Surrogate-model predictions

Pm-3m NbRh3(110) on Pm-3m BaSnO3(100) was studied in estimated r2SCAN+rVV10 (remark: this method failed a lab check: work of separation), where its work of separation equals 2.53 J m⁻².
Within estimated r2SCAN+rVV10, Ti8C5 (0001) deposited on Ti3AlN (111) is found to have a work of separation of 5.9 J m⁻².
Within estimated r2SCAN+rVV10, Lu (0001) deposited on Mo2GaC (10-12) is found to have a work of separation of 3.78 J m⁻².
Ag (111) deposited on NbP (101) was studied in estimated r2SCAN+rVV10, where its work of separation equals 2.08 J m⁻².
CdTe (111)A deposited on rhombohedral Al2O3 (0001) was studied in estimated r2SCAN+rVV10, where its work of separation equals 0.68 J m⁻².
Within estimated r2SCAN+rVV10, Cd(0001) on Al-ended V2AlC(0001) (211 MAX structure) (remark: this method has passed no lab check, and failed one on pairs that react) is found to have a work of separation of 1.42 J m⁻².
Within estimated r2SCAN+rVV10, In (110) deposited on Er2O2Se (0001) (remark: this method failed a lab check: work of separation) is found to have a work of separation of 0.68 J m⁻².
Within estimated r2SCAN+rVV10, V2MoO8 (010) deposited on RbTmS2 (10-14) is found to have a work of separation of 0.92 J m⁻².
Within estimated r2SCAN+rVV10, Sn (101) deposited on CoGa (110) is found to have a work of separation of 1.96 J m⁻².
Al (110) deposited on BaCu2Se2 (001) was studied in estimated r2SCAN+rVV10 (remark: this method failed a lab check: work of separation), where its work of separation equals 1.72 J m⁻².
AuSn (10-11) deposited on CsAu (110) was studied in estimated r2SCAN+rVV10 (remark: this method failed a lab check: work of separation), where its work of separation equals 0.88 J m⁻².
Within estimated r2SCAN+rVV10, Ag (100) deposited on Na (100) is found to have a work of separation of 1.09 J m⁻².